These calculated values have been blurred a little, so none is exact

Compound; Space group; System; Theory; Remark; Result
monoclinic HfO2; -; nearest-neighbor pair of Y at a Hf site and Y at a Hf site; approximate HSE06; -; transition level above valence band (-1/-2) 0.71 eV
silicon; -; As on Si's site next to Zn on Si's site; approximate HSE06; -; thermodynamic charge transition level (0/-1) from the valence band 0.27 eV
α-Al2O3; -; lithium on the aluminum site; approximate HSE06; the host may rearrange around Li_Al(+1); position of the +1/0 level above the VBM 0.8 eV
wurtzite AlN; -; N_i interstitial; approximate HSE06; -; thermodynamic charge transition level (-1/-3) from the valence band 4.95 eV
monoclinic ZrO2; P21/c; single Nb atom replacing Zr directly beside a single Sr atom replacing Zr; approximate HSE06; -; -1/-2 level, VBM-referenced 4.52 eV
4H-SiC; -; P replacing a C atom beside Cl replacing a C atom; approximate HSE06; -; position of the +2/+1 level above the VBM 2.37 eV
bixbyite In2O3; -; W at a site normally held by In with a single C atom replacing O as its nearest neighbour; approximate HSE06; "C_O–W_In(+5) has rearranged away from the named sites; the host may rearrange around C_O–W_In(+5); C_O–W_In(+5) may not be converged; a level of C_O–W_In may be missing"; +5/+3 level relative to the VBM 1.55 eV
wurtzite GaN; -; Li at a site normally held by Ga and substitutional Ge on the Ga site on neighbouring sites; approximate HSE06; -; thermodynamic +1/0 level above the valence band -0.3 eV
HfZrO4; Pc; Mg in place of one Hf atom paired with Ta replacing a Hf atom, an ordered alloy; approximate HSE06; the host may rearrange around Mg_Hf–Ta_Hf(+1); ε(+1/0) referenced to the valence band edge 0.55 eV
zinc-blende GaAs; F-43m; tin substituting for gallium beside an oxygen atom occupying an arsenic site; approximate HSE06; -; +2/0 ionization level above the VBM 0.51 eV
rhombohedral LaAlO3; -; one Mg atom in place of a host Al atom as a nearest neighbour of the N_O substitutional defect; approximate HSE06; "Mg_Al–N_O(+1) has rearranged away from the named sites; the host may rearrange around Mg_Al–N_O(+1)"; +1/-1 thermodynamic level (from VBM) 1.12 eV
MgO; Fm-3m; vacant O site beside a Ti_Mg substitution; approximate HSE06; -; E(+2/+1) − E_VBM 3.17 eV